Surrogate-model predictions

[ML-estimated r²SCAN+rVV10] cubic Ir3Ge7(100)/orthorhombic TiB(001) junction: work of separation W_sep = 3.62 J/m²
[ML-estimated r²SCAN+rVV10] cubic RhSi(100)/tetragonal ZnSb2O6(100) junction (remark: this method failed a lab check: work of separation): work of separation W_sep = 2.27 J/m²
[ML-estimated r²SCAN+rVV10] Fm-3m K2Se(110) on Pnma Sb2S3(101): work of separation W_sep = 0.42 J/m²
[ML-estimated r²SCAN+rVV10] tetragonal TaTe4(100)/rhombohedral Ba3P2O8(0001) junction (remark: this method failed a lab check: work of separation): work of separation W_sep = 0.29 J/m²
[ML-estimated r²SCAN+rVV10] cubic Ca3PN(100)/tetragonal Ba2SnO4(001) junction: work of separation W_sep = 0.83 J/m²
[ML-estimated r²SCAN+rVV10] hexagonal Co(0001)/cubic Na3OCl(100) junction (remark: this method failed a lab check: work of separation): work of separation W_sep = 0.99 J/m²
[ML-estimated r²SCAN+rVV10] orthorhombic PdF4(100)/rhombohedral NaBiO3(0001) junction: work of separation W_sep = 1.05 J/m²
[ML-estimated r²SCAN+rVV10] monoclinic TaSb2(20-1)/rhombohedral Bi4Se3(0001) junction: work of separation W_sep = 0.53 J/m²
[ML-estimated r²SCAN+rVV10] orthorhombic TiSi(001)/tetragonal V5Si3(110) junction: work of separation W_sep = 3.71 J/m²
[ML-estimated r²SCAN+rVV10] cubic SrTl(100)/hexagonal YCo5(10-10) junction: work of separation W_sep = 2.72 J/m²
[ML-estimated r²SCAN+rVV10] cubic YIr2(111)/cubic K2O(111) junction (remark: this method failed a lab check: work of separation): work of separation W_sep = 1.58 J/m²
[ML-estimated r²SCAN+rVV10] tetragonal PdHg(101)/cubic Au(100) junction: work of separation W_sep = 2.26 J/m²
[ML-estimated r²SCAN+rVV10] cubic Li(100)/monoclinic ScTaO4(010) junction (remark: this method failed a lab check: work of separation): work of separation W_sep = 1.19 J/m²
[ML-estimated r²SCAN+rVV10] cubic Rh(100)/trigonal Nd2O2S(0001) junction (remark: this method failed a lab check: work of separation): work of separation W_sep = 1.8 J/m²
[ML-estimated r²SCAN+rVV10] MoSi2(101) covered by Co(0001) (remark: this method has passed no lab check, and failed one on pairs that react): work of separation W_sep = 4.17 J/m²
[ML-estimated r²SCAN+rVV10] hexagonal Pt2B(0001)/cubic Ti2C(100) junction: work of separation W_sep = 3.86 J/m²
[ML-estimated r²SCAN+rVV10] tetragonal FePt(001)/tetragonal TaP(001) junction: work of separation W_sep = 4.7 J/m²
[ML-estimated r²SCAN+rVV10] Ta2B(101) covered by V(110) (remark: this method has passed no lab check, and failed one on pairs that react): work of separation W_sep = 5.05 J/m²
[ML-estimated r²SCAN+rVV10] cubic Rh2P(100)/monoclinic NdS2(010) junction (remark: this method failed a lab check: work of separation): work of separation W_sep = 2.42 J/m²
[ML-estimated r²SCAN+rVV10] P63/mmc PtSn(10-11) on Pmmn TaNi3(010): work of separation W_sep = 3.87 J/m²
[ML-estimated r²SCAN+rVV10] LiGaO2(010) covered by Pt(111) (remark: this method failed a lab check: a work of adhesion's change between two substrates): work of separation W_sep = 1.38 J/m²
[ML-estimated r²SCAN+rVV10] Pm-3m YbHg(110) on Pm-3m ErMg(110): work of separation W_sep = 2.22 J/m²
[ML-estimated r²SCAN+rVV10] trigonal Sb2Te(0001)/tetragonal NbAs(103) junction: work of separation W_sep = 0.87 J/m²
[ML-estimated r²SCAN+rVV10] tetragonal Pt3Ge(211)/cubic TiRu(100) junction: work of separation W_sep = 5.17 J/m²
[ML-estimated r²SCAN+rVV10] tetragonal FePt(001)/tetragonal MoO2(101) junction: work of separation W_sep = 2.71 J/m²
[ML-estimated r²SCAN+rVV10] tetragonal Ir3Si(110)/cubic NdPt2(110) junction: work of separation W_sep = 4.18 J/m²
[ML-estimated r²SCAN+rVV10] cubic FeCo(110)/rhombohedral InBO3(10-14) junction (remark: this method failed a lab check: work of separation): work of separation W_sep = 1.54 J/m²
[ML-estimated r²SCAN+rVV10] Pbam Bi2Al4O9(100) on Fm-3m Rb2S(110): work of separation W_sep = 0.9 J/m²
[ML-estimated r²SCAN+rVV10] tetragonal LaCuOSe(100)/tetragonal AlGaAs2(100) [zincblende (110)] junction: work of separation W_sep = 0.68 J/m²
[ML-estimated r²SCAN+rVV10] Fm-3m Cu(111) on P63/mmc WB2(0001): work of separation W_sep = 4.19 J/m²
[ML-estimated r²SCAN+rVV10] Cmcm Fe3Al2Si4(010) on R-3m PdCoO2(0001): work of separation W_sep = 5.19 J/m²
[ML-estimated r²SCAN+rVV10] P63/mmc Hf(0001) on P63/mcm Hf5Si3(10-10): work of separation W_sep = 4.04 J/m²